Rough figures, taken from calculations and perturbed at random.

Property: partitioning energy (bulk GaP minus bulk Si); system: interstitial H at the GaP/Si(001) interface (at a coverage of 1.69 × 10¹⁴ atoms cm⁻²); approximate DFT-HSE06 value: 0.3 eV.
The value we adopt for the approximate DFT-HSE06 migration barrier within the (0 0 1) plane of Cl migration by the interstitial mechanism in SnO (P4/nmm, tetragonal, charge -1) is 0.14 eV.
The pair binding energy (energy released on pairing) for Ca_Ga[−1] + H_i[+1] -> (Ca_Ga-H_i)[0] that approximate DFT-r2SCAN assigns to a H interstitial defect complexed with a Ca-on-Ga substitution in beta-Ga2O3 is 0.52 eV.
Using approximate DFT-r2SCAN, we find that the transition level ε(+1/0) measured from the VBM for a C-on-Si substitution complexed with a C-on-N substitution in β-Si3N4 is about 0.26 eV.
The approximate r2SCAN+rVV10 with HSE06 band edges prediction for the valence band offset Ev(bottom layer) − Ev(top layer) of a ZnPS3/phosphorene van der Waals heterostructure (remark: this method failed a lab check: barrier for holes) is 1.4 eV.
For a MoSTe/HfSe2 van der Waals heterostructure (remark: unreliable, as it has next to no gap; this method failed a lab check: barrier for holes), the valence band offset Ev(bottom layer) − Ev(top layer) expected from approximate r2SCAN+rVV10 with HSE06 band edges is about -0.47 eV.
